1. cubic CaSe (100)/cubic Mg₂Sn (111) junction: ML-r2SCAN+rVV10 interfacial dipole -0.61 eV
2. B₂Fe₃Gd (space group P6/mmm): ML-r2SCAN minimum plasma energy ħω_p 2.96 eV
3. F₆KNaRh (space group P312): ML-r2SCAN vibrational free energy at 1000 K -325 meV/atom
4. Al₁₂Cu₉Pt₃RhSr₂ (space group P4mm): ML-r2SCAN cohesion energy calculated with SO coupling 4.31 eV per atom
5. samarium monosulfide (space group Fm-3m): ML-r2SCAN R(650 nm) 88.1 %
6. titanium dioxide (space group P4₂/nmc), titanium-site vacancy, at the defect's most favorable μ limit: ML-r2SCAN with HSE06 band edges (remark: further charges may be stable) defect formation energy at the valence band maximum (q = +1) 4.45 eV
7. AsCuInPd (space group F-43m): ML-r2SCAN elastic stiffness constant C44 32.0 GPa
8. interface between Sb (0001) and matlockite-structured BiOCl (001): ML-r2SCAN+rVV10 (remark: this method failed a lab check) wetting angle θ 98 °
9. Al₅CaCr (space group P4/mmm): ML-r2SCAN sound velocity vT (shear mode) 4.34 km s⁻¹
10. BO₆TaZr (space group P-31c): ML-r2SCAN+U and HSE06 ωLO,max 1115 cm^-1
11. Ru₂Ti₃Zn (space group P4/mmm): ML-r2SCAN small-sphere absorption in water over the 700–1350 nm range 3.07 μm²/μm³
12. Mg2NiN2 (space group I4/mmm): ML-r2SCAN E(next same-spin CB) − E(lowest CB) 0.16 eV
13. HfMoO4 (space group P-1): ML-r2SCAN+U energy of the lowest non-ferromagnetic order relative to the ferromagnetic state -7 meV per magnetic atom
14. CuLa₂Se₄ (space group P2₁/m): ML-r2SCAN elastic stiffness constant C13 44 GPa
15. Ag₂CrGa₂LaS₆ (space group P-1): ML-HSE06 predicted Eg^dir (with SOC) 1.88 eV
16. LiNpS₃Tl (space group Cmcm): ML-r2SCAN+rVV10 electron effective mass for density of states calculations 5.6 m₀
17. La4V5Pd2 (space group P2/m): ML-r2SCAN figure of merit ρλ along the optimal transport axis 22.2 ×10⁻¹⁶ Ω m²
18. YVO4 (space group C2/c), at 300 K: ML-r2SCAN κph 5.5 W/mK
19. F₆KScZn (space group P-31c): ML-r2SCAN largest gap in the phonon spectrum 32 cm^-1
20. Ba₆Fe₃In₁₈Ir₁₅Zn (space group P4/mmm): ML-r2SCAN largest spin magnetic moment in an atom-centered sphere 3.04 μ_B
21. LaMgPd (space group P-62m): ML-r2SCAN Debye temperature TD 208 K
22. Al₂CNb₄ (space group Pbam): ML-r2SCAN ε″ (interband, 0.75 eV) 40.1
23. CrSi₂V (space group Amm2): ML-r2SCAN R(650 nm) 50.3 %
24. PbSU (space group P4/nmm): ML-r2SCAN+rVV10 magnetization M 0.060 μB/atom